Estimates, from a fitted model

ML-estimated Young's modulus [gigapascals]
NiSb3 | 105
Zn3Bi2O6 | 85
hexagonal Zr0.48P0.52 (P63/mmc) | 197
Ti4NbIn4P0.9B0.1 | 165
SnNi9Eu2 | 143
Cu3CaSi4O12 | 187
Pt2.668Ir0.232B | 177
BaNiGeMo3C3 | 185
HgNa4O4 | 57
Hf0.5Ni2Sn2.5 | 146
hexagonal Ti0.85Al0.15 (P63/mmc) | 134
SnGa4Cd4S12 | 51
CaSi3 | 118
Hf0.2Nb0.8 | 85
Hf5Yb2O13 | 229
Zr2Dy2SiO9 | 210